Ta2Se/ZnO(10-10) | ML-r²SCAN with HSE06 band edges (remark: this method failed a lab check) | electron barrier -0.14 eV
Ir2Si/ZnO(0001) | ML-r²SCAN with HSE06 band edges (remark: this method failed a lab check) | electron barrier -0.58 eV
TiNi2Ga on GaN(000-1) | ML-r²SCAN with HSE06 band edges (remark: this method failed a lab check) | electron barrier 0.85 eV
PtSn2 on Ge(110) | ML-r²SCAN with HSE06 band edges (remark: this method failed a lab check) | electron barrier 0.67 eV
PdCu on InP(001) | ML-r²SCAN with HSE06 band edges (remark: this method failed a lab check) | electron barrier 0.38 eV
YS on ZnO(10-10) | ML-r²SCAN with HSE06 band edges (remark: this method failed a lab check) | electron barrier -0.09 eV
Er2Pt/Ga2AsP(001) | ML-r²SCAN with HSE06 band edges (remark: this method failed a lab check; 4f levels left out) | electron barrier 0.67 eV
MoSi2 on CdS(000-1) | ML-r²SCAN with HSE06 band edges (remark: this method failed a lab check) | electron barrier 0.35 eV
NbNi3/diamond(111) | ML-r²SCAN with HSE06 band edges (remark: this method failed a lab check) | electron barrier 4.29 eV
VNi2Ga/Si(001) | ML-r²SCAN with HSE06 band edges (remark: this method failed a lab check) | electron barrier 0.45 eV
Ti2In5/Si(110) | ML-r²SCAN with HSE06 band edges (remark: this method failed a lab check) | electron barrier 0.46 eV
Pb on H-terminated diamond(001) | ML-r²SCAN with HSE06 band edges (remark: this method failed a lab check) | electron barrier 4.91 eV
MoIr on CdS(0001) | ML-r²SCAN with HSE06 band edges (remark: this method failed a lab check) | electron barrier 0.00 eV
YGe/BeTe(001) | ML-r²SCAN with HSE06 band edges (remark: this method failed a lab check) | electron barrier 1.33 eV
V3B2 on AlGaN2(0001) | ML-r²SCAN with HSE06 band edges (remark: this method failed a lab check) | electron barrier 1.13 eV
HfH2/N-terminated diamond(001) | ML-r²SCAN with HSE06 band edges (remark: this method failed a lab check) | electron barrier 3.52 eV